Surrogate-model predictions

Hf(10-10) (P63/mmc) on top of Ir3Si(001) (I4/mcm)
functional: estimated r²SCAN+rVV10
interface separation energy: 6.02 J/m^2

V2C(111) (Pbcn) on top of NbPd3(101) (I4/mmm)
functional: estimated r²SCAN+rVV10
interface separation energy: 5.25 J/m^2

TmAu(111) (Pm-3m) on top of MoB2(10-14) (R-3m)
functional: estimated r²SCAN+rVV10
interface separation energy: 2.8 J/m^2

YB12(110) (Fm-3m) on top of Ti3B4(001) (Immm)
functional: estimated r²SCAN+rVV10
interface separation energy: 4.83 J/m^2